Predictions of a model fitted to DFT for possibly hypothetical materials (not first-principles results)

According to ML-DFT (r2SCAN), Mo4RuAu (space group P2/m, No. 10) has a K_0 of 248 GPa.